Values estimated by a neural network for real and hypothetical materials.

ML-r2SCAN run on HfB₂/InAlAs₂ (001) interface finished: interface energy = 1.9 J/m²